Predictions of a model fitted to DFT for possibly hypothetical materials.

ML-r2SCAN run on Sr2Al4Si3S14 in Cc finished: second-order elastic constant C13 = 19 GPa
ML-r2SCAN shifted to the HSE06 gap run on Ho(ClO3)3 in P2_1/c finished: V-number = 49.2
ML-r2SCAN run on LaYSb2O8 in P-1 finished: predicted min. direct gap = 3.17 eV
ML-r2SCAN run on HTa3O8 in Ibam finished: wavenumber ν̃ of the most intense IR line = 1083 1/cm